compound; method; remark; formation energy [eV per atom]
amorphous As93In7 oxynitride with 30% N; ML-r²SCAN; a learned potential made the glass; -1.3
Se0.89Ga0.07Ge0.04 glass; ML-r2SCAN+D3; a learned potential made the glass; 0.0
antimony-selenium glass (30 at.% Sb and 70 at.% Se); ML-r2SCAN+D3; a learned potential made the glass; -0.1
Se0.76S0.15Sb0.09 glass; ML-r2SCAN+D3; a learned potential made the glass; 0.0
Te0.53Se0.27Si0.2 glass; ML-r2SCAN+D3; a learned potential made the glass; -0.1
amorphous Si68Y32 oxynitride with 9% N; ML-r²SCAN; a learned potential made the glass; -3.0
S0.8Si0.18Ge0.02 glass; ML-r2SCAN+D3; a learned potential made the glass; -0.3
Te0.47Se0.42Al0.11 glass; ML-r2SCAN+D3; a learned potential made the glass; -0.1
amorphous Si7Ga4Se89; ML-r2SCAN+D3; a learned potential made the glass; -0.1
amorphous As24Ge23Si23S30; ML-r2SCAN+D3; a learned potential made the glass; -0.1
Se0.49Ge0.35As0.16 glass; ML-r2SCAN+D3; a learned potential made the glass; -0.1
Si0.39Mg0.36Al0.25O1.52 glass; ML-r²SCAN; a learned potential made the glass; -3.0
Te0.6S0.3Ga0.06Si0.04 glass; ML-r2SCAN+D3; a learned potential made the glass; -0.1
silicon magnesium yttrium oxynitride glass (Si0.84Mg0.1Y0.06O1.407N0.309); ML-r²SCAN; a learned potential made the glass; -2.6
Se0.59Si0.25Ge0.16 glass; ML-r2SCAN+D3; a learned potential made the glass; -0.3
amorphous Ca48Si48Mg4 oxynitride with 34% N; ML-r²SCAN; a learned potential made the glass; -2.5
amorphous Al50Ta28Si22 oxide; ML-r²SCAN; a learned potential made the glass; -3.0
Ga0.62La0.32Ti0.06O1.53 glass; ML-r²SCAN; a learned potential made the glass; -2.8
silicon aluminum tantalum oxynitride glass (Si0.42Al0.32Ta0.26O1.433N0.358); ML-r²SCAN; a learned potential made the glass; -2.5
amorphous Si49Ta31Al20 oxide; ML-r²SCAN; a learned potential made the glass; -2.9
amorphous Mg52As38Ti10 oxide; ML-r²SCAN; a learned potential made the glass; -2.6
Se0.78Ge0.12Si0.1 glass; ML-r2SCAN+D3; a learned potential made the glass; -0.2
amorphous As19Ge12S69; ML-r2SCAN+D3; a learned potential made the glass; -0.1
Se0.69Ge0.19Si0.12 glass; ML-r2SCAN+D3; a learned potential made the glass; -0.2